Estimates, from a fitted model

# ML-estimated band gap [eV]
In0.1B0.9N | 4.39
CoBr1.9I0.1 | 3.65
Lu0.1In0.9Sb2S4Cl | 1.77
GeNa0.5S4Sr1.7Zn0.05 | 3.20
Cu0.37Ta0.63Se2 | 0.68
CsSnI2Cl | 1.55
Pb0.91Ag0.09Se | 0.37
K2IN3 | 4.63
Ba2SrWO6 | 3.65
Mg0.8Sr0.2GeO3 | 5.32
Cs2IrRuGa2O8 | 1.35
Ni0.3Ag0.7Se2 | 0.59
Co0.4Na3.6N | 1.18
Al0.74Co2.26O4 | 2.01
YZnKS3 | 3.31
Fe3P2S8 | 1.47